| compound | symmetry | functional | remark | result |
|---|---|---|---|---|
| Cu3Au(111)/B-terminated HfB2(0001) (aluminium diboride structure) stack | - | ML-r²SCAN+rVV10 | this method failed a lab check | work of separation 3.6 J/m² |
| Ti3Tc on amorphous HfO2 with 4.5 O/nm² between them | - | ML-DFT (r2SCAN) | a learned potential made the glass; this method failed a lab check | effective work function 3.7 eV |
| melt-quenched amorphous ZrTaAlOx (Zr:Ta:Al = 81:12:7) | - | ML-r²SCAN+rVV10 | a learned potential made the glass | formation energy -3.6 eV/atom |
| rhombohedral Sn15PdTe16 | R3m | ML-r²SCAN+rVV10 | - | shear modulus 19 GPa |